| Crystal | Space group | Method | Remark | Result |
|---|---|---|---|---|
| cubic Ca3Pt2Al intermetallic | Fd-3m | ML-r2SCAN | - | elastic stiffness C44 32 GPa |
| monoclinic sodium protactinium titanium oxide NaPaTiO5 | C2/c | ML-HSE06 | - | estimated smallest direct band-gap energy E_g,dir 5.3 eV |
| tetragonal Fe4Ru5Zn intermetallic | P4/mmm | ML-r2SCAN | probably metallic, and in good metals electrons carry most of the heat | lower limit of lattice thermal conductivity 1.3 W/m·K |
| monoclinic barium molybdenum oxide Ba2MoO5 | C2/m | ML-r²SCAN+rVV10 | - | maximum local magnetic moment 0.4 μB |